The numbers that follow are not calculations or measurements: all are machine-learned estimates of what the specified method would give. Some random noise has been added.

For the Mo adatom and the Cu-on-Mo substitution side by side in 1L MoS₂ (remark: all defects neutral), we find the ML-estimated hybrid DFT (HSE06) pair binding energy to be 5.7 eV.
With exchange and correlation described by ML-estimated DFT (r2SCAN), the relaxed work of separation (impurity left on the energetically preferred surface) for Os(0001) in contact with Pd₂Si(11-21) across an interface containing 0.12 ML of Cl (remark: not checked against measurements) is about 1.92 J/m2.
ML-estimated hybrid DFT (HSE06) puts the E_bind (neutral pair from neutral constituents, energy released on pairing) for C_{i}-N_{O} in rhombohedral perovskite lanthanum aluminate at 3.30 eV.
[ML-estimated DFT (r2SCAN)] The best-site segregation energy (interface minus semiconductor interior) for the Ti_i defect placed at the V₃Si-on-SiGe(001) interface (remark: an idealized interface) is -2.1 eV.
The ML-estimated DFT (r2SCAN) prediction for the bulk-to-interface segregation energy of vanadium at an interstitial site at the interface of Ge(110) with an overlayer of YSi (remark: an idealized interface) is about -3.0 eV.
This section concerns the Bi-on-Si substitution at the junction of a-TiO₂ and Si(001) (remark: an idealized interface; a learned potential made the glass), whose interface segregation energy (lowest-energy interface site minus semiconductor bulk site) in ML-estimated DFT (r2SCAN) is -0.67 eV.
For N on Ge's site next to interstitial H in diamond-cubic Ge (Fd-3m), the binding energy (neutral pair from neutral constituents, energy released on pairing) expected from ML-estimated hybrid DFT (HSE06) is 2.3 eV.
Here the binding energy (positive if they attract) (between neutral defects) for the complex formed by an interstitial Hf atom and an interstitial B atom in diamond cubic silicon (Fd-3m) is given by ML-estimated hybrid DFT (HSE06) as 2.0 eV.
Within the ML-estimated r2SCAN+rVV10 approximation, the relaxed separation energy per unit area for Nb(110) on Ta₂C(01-11) with F at 3.4 atoms per nm² between them (remark: this method has passed no lab check, and failed one on pairs that react) takes the value 2.5 J/m2.
ML-estimated DFT (r2SCAN) predicts the dopant segregation energy (positive if the dopant prefers the semiconductor interior to every interface site) for the a-SiO₂/Ge(001) heterointerface hosting the Zr_i defect (remark: an idealized interface; a learned potential made the glass) to be -5.8 eV.
